## TiAl4B4 in P42/nmc
ML-r2SCAN results
states at the Fermi level: 0.228 per eV per atom

## GaPPd12 in P4/mmm
ML-r2SCAN results
states at the Fermi level: 0.84 per eV per atom

## Mn3Cr2Fe3Pd8 in P-4m2
ML-r2SCAN results
states at the Fermi level: 0.493 per eV per atom

## Ca3Ni8Cu in R3m
ML-r2SCAN results
states at the Fermi level: 0.692 per eV per atom

## RhZnGa in Pmmm
ML-r2SCAN results
states at the Fermi level: 0.304 per eV per atom

## Ti4VPt5 in P4/mmm
ML-r2SCAN results
states at the Fermi level: 0.649 per eV per atom

## ZnMnAs2 in P4/nmm
ML-r2SCAN results
states at the Fermi level: 0.260 per eV per atom

## La3Mg3Mn3Al8Ge6C6 in P4mm
ML-r2SCAN results
states at the Fermi level: 0.175 per eV per atom

## YHf2ZrS6 in C2/m
ML-r²SCAN+rVV10 results
states at the Fermi level: 0.396 per eV per atom

## VCoCu2Si2Ge2 in P-6m2
ML-r2SCAN results
states at the Fermi level: 0.375 per eV per atom

## HfNbSn2As2 in P4mm
ML-r2SCAN results
states at the Fermi level: 0.310 per eV per atom

## Ag14InGa in Amm2
ML-r2SCAN results
states at the Fermi level: 0.265 per eV per atom

## La12Mg6Cd3Co3Ir in Pmm2
ML-r2SCAN results
states at the Fermi level: 0.85 per eV per atom

## ZrCuInAl in P-6m2
ML-r2SCAN results
states at the Fermi level: 0.383 per eV per atom

## Zr4Pd3In2 in P-4
ML-r2SCAN results
states at the Fermi level: 0.627 per eV per atom

## InCu3Rh28 in P42/nnm
ML-r2SCAN results
states at the Fermi level: 1.30 per eV per atom